Q: What does ML-r2SCAN+rVV10 with HSE06 band edges give for a tetragonal AgGaS₂(101)/ferroelectric orthorhombic HfO₂(110) junction?
A: The valence band step from the substrate to the film is 2.32 eV.

Task: estimate the ML-r2SCAN meta-GGA result for Ga2CuAgSe2S2 [P-1].
Answer: direction-averaged coefficient of linear thermal expansion (CLTE) at 300 K 9.7 ×10⁻⁶ K⁻¹

Task: estimate the ML-r2SCAN+rVV10 with HSE06 band edges result for a hexagonal BN(0001)/orthorhombic NiFe₂O₄(100) [spinel (110)] junction.
Answer: valence band step from the substrate to the film 0.24 eV

Task: estimate the ML-r2SCAN+U result for rhombohedral Cr₃Mg₂O₈V [No. 166].
Answer: hole effective mass 7.1 m_e

Q: What does ML-r2SCAN meta-GGA give for rhombohedral Ir₂NPd₂Pt₃ [No. 166]?
A: The ΔE_f is 0.11 eV atom⁻¹.

Task: estimate the ML-r2SCAN meta-GGA result for amorphous Al₂O₃ covered by CaNi (remark: a learned potential made the glass; this method failed a lab check).
Answer: Φ_m,eff 3.29 eV

Q: What does ML-r2SCAN+rVV10 give for a (102̄)-oriented surface of monoclinic CuO₃Sn₂ [No. 14]?
A: The surface energy σ is 0.42 J m-2.

Q: What does ML-r2SCAN meta-GGA give for Au2InAlTe4 [I-4]?
A: The bulk modulus is 50.7 GPa.

Task: estimate the ML-r2SCAN+rVV10 result for amorphous Hf50Lu40Si10 oxynitride with 45% N (remark: a learned potential made the glass).
Answer: formation energy -2.74 eV atom⁻¹

Task: estimate the ML-r2SCAN+rVV10 result for a film of tetragonal Hf₃Si₂(110) on rhombohedral CaPdF₆(011̄2) (remark: this method failed a lab check).
Answer: work of separation per unit area 6.66 J m-2

Task: estimate the ML-r2SCAN on a learned potential's paths result for Vac_Ba migration in orthorhombic Ba₂Ga₃Zn [No. 69] (path: the easiest).
Answer: activation energy for migration 0.97 eV

Task: estimate the ML-r2SCAN meta-GGA result for ScNi2 on CdZnTe2(001).
Answer: interfacial energy 0.34 J m-2